# Learned estimates of DFT results for possibly hypothetical materials (not first-principles results)

formula & space group & method & remark & result \\
\hline
Ir alloyed with In (T = 600 K) & - & ML-r2SCAN meta-GGA & - & grain-boundary segregation free energy ΔG$_{seg}$ -0.8 eV \\
In$_{0.5625}$Al$_{0.1875}$Ga$_{0.25}$As$_{0.4375}$P$_{0.5625}$/GaSb$_{0.6875}$As$_{0.3125}$ grown on Si(110) & - & ML-HSE06+SOC & this method failed a lab check & VBO (In$_{0.5625}$Al$_{0.1875}$Ga$_{0.25}$As$_{0.4375}$P$_{0.5625}$ relative to GaAs$_{0.3125}$Sb$_{0.6875}$) -1.1 eV \\
Se$_{70}$Ge$_{24}$Sb$_{6}$ glass & - & ML-r2SCAN+rVV10 & a learned potential made the glass & Young's modulus 14 GPa \\
ordered Cs$_{0.3}$Na$_{0.3}$Li$_{0.4}$I$_{0.6}$Br$_{0.4}$ & I4/mmm & ML-r2SCAN+rVV10 & - & E$_{f}$ -1.7 eV/atom \\
amorphous Mg50Si47Sr3 oxide & - & ML-r2SCAN meta-GGA & a learned potential made the glass & form. energy -2.9 eV/atom \\
KAgZrSe$_{3}$(130) slab & Cmcm & ML-r2SCAN meta-GGA & - & surface energy per unit area 0.3 J m-2 \\
Sc$_{3}$Pt$_{2}$(221) slab & P4/mbm & ML-r2SCAN meta-GGA & - & surface energy per unit area 1.4 J m-2 \\
Sn$_{8}$CaMg$_{2}$(010) slab & C2/m & ML-r2SCAN meta-GGA & - & surface energy per unit area 0.4 J m-2 \\